# Values estimated by a neural network for possibly hypothetical materials

Ti-terminated 211 MAX-type Ti2SC (0001)–Cr (110) interface by ML-r2SCAN+rVV10 (remark: this method failed a lab check) → work of separation (WoS) 4.31 J m-2
monoclinic Br1 Hg1 Se2 (P21/c) by ML-r2SCAN+rVV10 → hole effective mass m_h* 1.61 m_0
Tl2TiGeTe4 (P-1) by ML-DFT-r2SCAN (remark: without LO-TO splitting) → maximum zone-center phonon frequency (no LO-TO splitting) 240 cm-1
Fm-3m BaF2(110) on P42/mnm TiO2(100) by ML-r2SCAN+rVV10 with HSE06 band edges → VBM of BaF2 relative to TiO2 -1.51 eV
rhombohedral O4 Pb1 Sr3 (R32), Pb vacancy defect by ML-r2SCAN with HSE06 band edges (remark: further charges may be stable) → (0/−) defect level above the top of the valence band 0.51 eV
monoclinic Cu2 Ge1 Mg1 O4 (P2/c) by ML-DFT-r2SCAN (remark: without LO-TO splitting) → maximum zone-center phonon frequency (no LO-TO splitting) 751 cm-1
trigonal As2 O6 Ra1 (P-31m) by ML-DFT-r2SCAN (remark: without LO-TO splitting) → maximum zone-center phonon frequency (no LO-TO splitting) 731 cm-1
W, La as a dilute alloying solute by ML-DFT-r2SCAN → ΔH_sol (elemental solute reference) 4.82 eV
Zr-terminated 211 MAX-type Zr2SnC (0001)–Sr (111) interface by ML-r2SCAN+rVV10 (remark: this method failed a lab check) → work of separation (WoS) 1.89 J m-2
orthorhombic Ag1 Ca1 O2 (Cmme), (1 1 0) slab by ML-RPBE → ΔE_O (RPBE) 2.46 eV
crystalline TaWN2/a-HfO2 by ML-DFT-r2SCAN (remark: a learned potential made the glass; this method failed a lab check) → EWF 4.60 eV
Ir3Ni (I4/mmm) by ML-DFT-r2SCAN → enthalpy of formation 0.04 eV atom⁻¹